Rough figures, taken from calculations and perturbed at random

## SrTiO3 in I4/mcm, interstitial S carrying total charge +2, tetragonal
approximate r2SCAN results
migration barrier (in all three dimensions): 1.04 eV

## SiC in P63mc, interstitial Fe diffusion, 4H, charge +2
approximate r2SCAN results
remark: At the highest saddle the closed shell isn't the lowest electronic state; If the spin changes on the way, to 4 unpaired electrons, the barrier in r2SCAN could be as low as 2.48 eV; If the spin changes on the way, to 4 unpaired electrons, the barrier in HSE06 could be as low as 2.27 eV; If the spin changes on the way, to 2 unpaired electrons, the barrier in r2SCAN in the smaller cell could be as low as 2.63 eV
rate-limiting migration barrier (within the (0 0 1) plane): 3.33 eV

## AlAs, +1 state of substitutional P on the As sublattice diffusing with a As vacancy, zinc-blende
approximate r2SCAN results
remark: The lowest form's or the saddle's largest moves, in the smaller cell and then in HSE06, add up to over 0.8 Å, so HSE06's value is less sure
migration enthalpy (in all three dimensions): 2.74 eV

## La2O3 in P-3m1, Li_int with charge +1, hexagonal
approximate r2SCAN results
remark: The lowest form's or the saddle's largest moves, in the smaller cell and then in HSE06, add up to over 0.8 Å, so HSE06's value is less sure
diffusion barrier (within the (0 0 1) plane): 0.15 eV

## BN in F-43m, migration of interstitial Ni, zinc-blende, charge +2, unpaired electrons: 2
approximate HSE06 results
long-range migration barrier (in all three dimensions): 1.33 eV

## MgO, Co interstitial in the 0 charge state, rock-salt, unpaired electrons: 1
approximate HSE06 results
diffusion barrier (in all three dimensions): 0 eV